Estimates, from a fitted model

Each compound, then its ML-estimated E_g [eV]
Tl2Ru2O7 is 0.41
Cs3Ag2TeI9 is 1.42
AsTeI is 1.28
Ag4Se0.2S0.8O is 0.99
NiBi2O4 is 2.48
Ag2In2SiSe5.96S0.04 is 1.75
K0.1Ag0.9IO4 is 2.13
Al0.36Ga0.64N is 4.17